Estimated by a model fitted to DFT

When a La–Mg defect pair (LaGa–MgIn) in IGZO (InGaZnO₄) (#10) (an ordered alloy) is calculated with surrogate hybrid DFT (HSE06), the binding energy (positive if they attract) (La_Ga(0) + Mg_In(0) → La_Ga–Mg_In(0)) is 0.41 eV.
When a Be–N defect pair (BeLa–NO) in hexagonal lanthana is calculated with surrogate hybrid DFT (HSE06), the binding energy (positive if they attract) (Be_La(-1) + N_O(+3) → Be_La–N_O(+2)) is 2.04 eV.
When Cl on C's site next to Sc on Si's site in 4H-SiC (P63mc) is calculated with ML-predicted hybrid DFT (HSE06), the binding energy (positive if they attract) (Cl_C(+3) + Sc_Si(-1) → Cl_C–Sc_Si(+2)) is 2.28 eV.
We ran estimated hybrid DFT (HSE06) on a Li–Mn defect pair (LiGa–MnGa) in cubic gallium(III) arsenide and found that its binding energy (positive if they attract) (between neutral defects) is 0.58 eV.